VIr [Cmcm] / ML-r2SCAN / elastic stiffness constant C66 106.6 GPa
ScGa5Al4 [P4/mmm] / ML-r2SCAN / elastic stiffness constant C66 27.6 GPa
Sc₃AlSe₆ [Cmc2₁] / ML-r2SCAN+rVV10 / elastic stiffness constant C66 23.6 GPa
LaPtGeN [P4/nmm] / ML-r2SCAN / elastic stiffness constant C66 63.5 GPa
CsSr2Cr2Br11 [I4/mmm] / ML-r2SCAN+U / elastic stiffness constant C66 12.3 GPa
Ag16B15NO32 [P1] / ML-r2SCAN / elastic stiffness constant C66 20.2 GPa
TiV2Fe3P15 [P4/mmm] / ML-r2SCAN / elastic stiffness constant C66 138.9 GPa
CuPdAsSe2 [Cmc21] / ML-r2SCAN / elastic stiffness constant C66 26.0 GPa
RhNb₆Al₆ [Imm2] / ML-r2SCAN / elastic stiffness constant C66 96.8 GPa
Pt₆Ga₅Al [Cmmm] / ML-r2SCAN / elastic stiffness constant C66 62.8 GPa
La8AgSn2 [C2/m] / ML-r2SCAN / elastic stiffness constant C66 18.6 GPa
Sr5Ag3 [P4/mmm] / ML-r2SCAN / elastic stiffness constant C66 13.1 GPa
Pt₂CoRh₄Ge [P4/mmm] / ML-r2SCAN / elastic stiffness constant C66 101.4 GPa
Sr₄Y₂Mg₃As₁₂Pd₉ [Pmm2] / ML-r2SCAN / elastic stiffness constant C66 34.2 GPa
MgCu₂H₃ [Cmce] / ML-r2SCAN / elastic stiffness constant C66 36.2 GPa
BeSeO₃·H₂O [P2₁2₁2₁] / ML-r2SCAN / elastic stiffness constant C66 25.4 GPa
ErV₆Si₆ [Amm2] / ML-r2SCAN / elastic stiffness constant C66 140.4 GPa
Li₆Ge₃Mo₁₂H₂O₃₀ [Cc] / ML-r2SCAN+U / elastic stiffness constant C66 62.7 GPa
TiSbTe₄ [C2/m] / ML-r2SCAN+rVV10 / elastic stiffness constant C66 12.2 GPa
Zn2SnGeSe4 [Imm2] / ML-r2SCAN / elastic stiffness constant C66 19.4 GPa
Sc₃MnCu₂ [P4/mmm] / ML-r2SCAN / elastic stiffness constant C66 48.9 GPa
ScZr₂Mn [Ibam] / ML-r2SCAN / elastic stiffness constant C66 39.3 GPa
SrAg₂Sb₂ [P4/nmm] / ML-r2SCAN / elastic stiffness constant C66 18.9 GPa
YbPdAl₂ [Cmcm] / ML-r2SCAN / elastic stiffness constant C66 36.0 GPa
CoPd6Ag [P4/mmm] / ML-r2SCAN / elastic stiffness constant C66 77.4 GPa
BaAgAl₂In [I4̄m2] / ML-r2SCAN / elastic stiffness constant C66 27.0 GPa
C₁₅H₁₃BrN₂ [P1̄] / ML-r2SCAN+rVV10 / elastic stiffness constant C66 5.4 GPa
DyTiGe [P4/nmm] / ML-r2SCAN / elastic stiffness constant C66 96.4 GPa
Hf₃Ru₂Ir [P4/mmm] / ML-r2SCAN / elastic stiffness constant C66 81.5 GPa
Ba₆LaYNi₆Pb₃ [P4/mbm] / ML-r2SCAN / elastic stiffness constant C66 18.7 GPa
Mg₅Na₅Sn₂ [C2/m] / ML-r2SCAN / elastic stiffness constant C66 15.5 GPa
PaNb₂Si₆ [C222] / ML-r2SCAN / elastic stiffness constant C66 132.8 GPa